{"formula": "scandium(III) telluride", "sg": "P3m1", "xc": "ML-HSE06", "electronic permittivity": 9.9}
{"formula": "Cs4Hg2PoSe", "sg": "I41/amd", "case": "neutral selenium vacancy, Se-rich limit", "xc": "ML-r²SCAN+rVV10", "formation energy [eV]": 3.57}
{"formula": "ordered Sc0.25Ga0.75N", "sg": "Cm", "case": "vanadium replacing gallium, growth conditions giving the lowest defect formation energy", "xc": "ML-r²SCAN with HSE06 band edges", "remark": "further charges may be stable", "formation energy with Fermi level in mid gap [eV]": 0.54}
{"formula": "amorphous Sn51Zn34W15 oxide", "xc": "ML-r2SCAN", "remark": "a learned potential made the glass", "static dielectric constant": 14.9}
{"formula": "BaSc4Ti4O15", "sg": "Pnma", "case": "fluorine replacing oxygen, growth conditions giving the lowest defect formation energy", "xc": "ML-r²SCAN with HSE06 band edges", "remark": "further charges may be stable", "formation energy with Fermi level in mid gap [eV]": -1.23}
{"formula": "V3MnRu4", "sg": "R-3m", "case": "neutral ruthenium vacancy, Ru-rich limit", "xc": "ML-r2SCAN", "formation energy [eV]": 1.94}
{"formula": "Zr2CoPtBi2", "sg": "I-42d", "case": "at 300 K", "xc": "ML-r2SCAN", "isotopically pure lattice thermal conductivity [W/(m K)]": 6.9}
{"formula": "(102) MnCoGa2 surface", "sg": "P4/mmm", "xc": "ML-RPBE", "adsorption energy of H by RPBE [eV]": -0.26}
{"formula": "K2Sn2P3Au3S18", "sg": "I-42d", "xc": "ML-r²SCAN+rVV10", "hole mass [m_e]": 4.4}
{"formula": "amorphous Hf24Te56Se20", "xc": "ML-r²SCAN+rVV10", "remark": "a learned potential made the glass", "formation energy [eV/atom]": -0.61}
{"formula": "(0001) copper(I) phosphate surface", "sg": "P-3m1", "xc": "ML-r2SCAN", "ionization potential [eV]": 4.92}
{"formula": "Pd2Ge/diamond (001) Schottky junction", "xc": "ML-r2SCAN", "interface energy [J/m²]": 4.74}